Estimates, from a fitted model

Columns: ML-estimated bandgap [electron-volts]; ML-estimated thermal conductivity [W m⁻¹ K⁻¹]; ML-estimated modulus of rigidity [GPa]
Cu0.1Os0.9As4 | 0.62 4.1 71
Al0.82Ga0.18P | 2.46 24 49
MgTl2Sn3Se8 | 1.44 0.48 13
BrHgO | 2.39 0.9 11
Te1.4In2Bi3ISe5.6 | 1.02 0.44 15
LiSnAsS3 | 1.85 1.0 15
EuAg2SnS4 | 1.87 0.65 17
Pr1.8Y0.2O3 | 4.49 2.2 52
Zn0.05Ga0.99As0.95Se0.01 | 1.40 16 44
Ga2SnHfS6 | 1.89 1.2 21
Cu2CdSn0.56Si0.44S4 | 1.83 1.5 26
Ag2S4SiZn0.5Cd0.5 [Pc] | 2.90 0.46 19
Nb2Tl3AgTe12 | 0.40 0.64 13
Rh1.6Co0.4S3 | 0.49 6.1 58
Ge5Pb3S10 | 1.87 0.75 16
AsTeBr | 1.47 1.3 13
P4PbRb4Se12 | 1.92 0.51 8
BaLi2V2Pb2O9 | 3.04 1.3 27
K2Ca(SeO3)2 | 5.19 1.7 21
Co2Pt2O7 | 1.20 18 80
Li2In2Te6Si | 1.59 1.3 12
KPrSmFeO5 | 2.17 2.7 55
Co3IrO7 | 0.59 9 76
NaV2Se3 | 0.71 2.3 27